ML estimates for materials that may not exist (not simulated directly):

ML-r2SCAN meta-GGA run on In6N3Cl2 (P2_1/c, No. 14), temperature: 300 finished: average lattice thermal conductivity κL at 300 K without isotope scattering (Boltzmann transport equation, r2SCAN) = 1.13 W/(m K)
ML-r2SCAN+rVV10 run on NiZn7Mg24Te32 (R3m, No. 160) finished: ΔHf = -0.84 eV atom⁻¹
ML-r2SCAN with HSE06 band edges run on ScCo on 6H-SiC(0001) (remark: this method failed a lab check) finished: n-type Schottky barrier = 1.00 eV
ML-HSE06 hybrid DFT run on Co4Zn6Li4Sr3Sb12 (C2, No. 5) finished: estimated band-gap energy = 0.00 eV